| Formula | Space group | Functional | Index of refraction along c at a wavelength of 589 nm |
|---|---|---|---|
| Ba1 Co1 O8 P2 | No. 148 | ML-r²SCAN+U shifted to the HSE06 gap | 2.31 |